Properties predicted by machine learning for materials that may not exist (not calculations).

* PdAl$_{2}$GeN$_{4}$ (#121): ML-DFT-r2SCAN high-frequency dielectric constant ε$_{∞}$ 7.5